Output of a DFT surrogate.

We ran ML-DFT-r2SCAN on gold in copper at 850 K and found that its GB segregation free energy is -0.32 eV.
When Ta2Au [Fmmm] is calculated with ML-r2SCAN, from the Fermi surface, the directionally averaged Drude plasma energy is 5.73 eV.
We ran ML-r2SCAN+rVV10 on Bi2O3–MgO–P2O5 glass (44.1 mol% Bi2O3, 42.5 mol% MgO, 13.4 mol% P2O5) (remark: a learned potential made the glass) and found that its modulus of elasticity is 56 GPa.
When the (01-12) surface of CaGdNbO6 [R32] (from the bulk band edges) is calculated with ML-r2SCAN+rVV10, the ionisation energy is 6.29 eV.
We ran ML-DFT-r2SCAN on the (132) surface of SmCuIn2 [Cmcm] and found that its surface energy is 0.97 J m⁻².
When ordered Ge0.5Sn0.5 [F-43m] is calculated with ML-HSE06+D3, the optical dielectric constant is 17.5.
We ran ML-DD-RSH-CAM on a substitutional magnesium impurity at the erbium site (Mg_Er) in zircon-type ErPO4 (remark: further charges may be stable; 4f levels left out) and found that its trap level Et − Ev (0/1-) is 1.96 eV.
When the (010) surface of CaB2O4 [C2/c] (from the bulk band edges) is calculated with ML-DFT-HSE06, the ionisation energy is 7.75 eV.
When C14H10Li2O6 [Pc] is calculated with ML-DFT-r2SCAN, the ε_elec from r2SCAN is 2.92.
When the ErAu2/H-terminated diamond (001) metal-semiconductor junction is calculated with ML-DFT-r2SCAN, the energy per unit interface area is 1.20 J m⁻².
When MoTcBr7 [R-3m] is calculated with ML-DFT-HSE06, the predicted bandgap is 1.73 eV.
When amorphous Sb11S89 is calculated with ML-r2SCAN with HSE06's shift (remark: a learned potential made the glass; this method failed a lab check), the predicted Tauc-plot optical bandgap is 2.09 eV.